Surrogate-model predictions

Calculations on Fm-3m NbN(100) on P213 OsSi(100) with ML-predicted r2SCAN+rVV10 (remark: this method failed a lab check: work of separation) yield a work of interfacial separation of 3.48 J/m^2.

With ML-predicted r2SCAN+rVV10, we obtain for BaPd (111) with a CoPt (100) overlayer a work of interfacial separation of 2.6 J/m^2.

Calculations on Pm-3m SmRh(110) on Fm-3m Cs2PtCl6(110) with ML-predicted r2SCAN+rVV10 (remark: this method failed a lab check: work of separation) yield a work of interfacial separation of 1.54 J/m^2.

With ML-predicted r2SCAN+rVV10, we obtain for Ho (0001) with a Tc (10-11) overlayer a work of interfacial separation of 4.04 J/m^2.

Calculations on I4/mcm Hf2Ge(112) on Pnma SrCaSn(100) with ML-predicted r2SCAN+rVV10 (remark: this method failed a lab check: work of separation) yield a work of interfacial separation of 1.91 J/m^2.

Calculations on I4/mmm Gd2BiO2(001) on P4/mmm MnIr(101) with ML-predicted r2SCAN+rVV10 yield a work of interfacial separation of 2.93 J/m^2.

With ML-predicted r2SCAN+rVV10, we obtain for PrN (100) with an orthorhombic CsPbBr<sub>3</sub> (010) overlayer a work of interfacial separation of 0.6 J/m^2.

Calculations on the PdSi (111) (MnP type)/Fe (110) interface with ML-predicted r2SCAN+rVV10 (remark: this method has passed no lab check, and failed one on pairs that react) yield a work of separation (WoS) of 3.7 J/m^2.

With ML-predicted r2SCAN+rVV10, we obtain for SnSe<sub>2</sub> (0001) with a Ti<sub>5</sub>Se<sub>4</sub> (100) overlayer (remark: this method failed a lab check: work of separation) a work of interfacial separation of 0.47 J/m^2.

Calculations on P63/mmc Dy(0001) on R-3m Sr3V2O8(0001) with ML-predicted r2SCAN+rVV10 (remark: this method failed a lab check: work of separation) yield a work of interfacial separation of 1.3 J/m^2.

With ML-predicted r2SCAN+rVV10, we obtain for PbI<sub>2</sub> (0001) [4H polytype] with a Pd<sub>7</sub>Se<sub>2</sub> (001) overlayer (remark: this method failed a lab check: work of separation) a work of interfacial separation of 0.47 J/m^2.

With ML-predicted r2SCAN+rVV10, we obtain for AgBr (110) with a Ga<sub>7</sub>Te<sub>10</sub> (01-12) overlayer a work of interfacial separation of 0.61 J/m^2.

Calculations on TaGe<sub>2</sub> (0001) with a NiB (010) overlayer with ML-predicted r2SCAN+rVV10 yield a work of interfacial separation of 2.78 J/m^2.

Calculations on the ZrN (001) (rock salt type)/V (110) interface with ML-predicted r2SCAN+rVV10 (remark: this method has passed no lab check, and failed one on pairs that react) yield a work of separation (WoS) of 3.3 J/m^2.

Calculations on P3121 GeO2(10-11) on P2/c ScNbO4(010) with ML-predicted r2SCAN+rVV10 yield a work of interfacial separation of 1.25 J/m^2.

Calculations on zinc-blende BN (110) with a CuInTe<sub>2</sub> (110) overlayer with ML-predicted r2SCAN+rVV10 yield a work of interfacial separation of 0.31 J/m^2.